Estimated by a model fitted to DFT

* ThNi₂(101̄0) (P6/mmm)/scandium monosilicide (010) (Cmcm): ML-predicted r2SCAN+rVV10 interface separation energy 4.08 J/m^2
* magnesium aluminate (001)–barium(110) interface: ML-predicted r2SCAN+rVV10 (remark: this method failed a lab check: a work of adhesion's change between two substrates) work of interfacial separation per unit area 0.5 J/m^2
* Pna21 BeSiN2(010) on I-42d ZnCN2(110): ML-predicted r2SCAN+rVV10 interface separation energy 1.22 J/m^2
* boron oxide (011̄1)–rhenium(0001) interface: ML-predicted r2SCAN+rVV10 (remark: this method failed a lab check: a work of adhesion's change between two substrates) work of interfacial separation per unit area 0.59 J/m^2
* Fm-3m NbC(100) on Cmmm Nb5B6(010): ML-predicted r2SCAN+rVV10 interface separation energy 5.68 J/m^2
* R-3m Th3N4(01-15) on P63/mmc CaIn2P2(0001): ML-predicted r2SCAN+rVV10 interface separation energy 1.45 J/m^2
* tungsten disilicide (001) (I4/mmm)/Nb₅Te₄(100) (I4/m): ML-predicted r2SCAN+rVV10 interface separation energy 0.85 J/m^2
* lead(110) (Fm3̄m)/rubidium hydride (100) (Fm3̄m): ML-predicted r2SCAN+rVV10 (remark: this method failed a lab check: work of separation) interface separation energy 0.4 J/m^2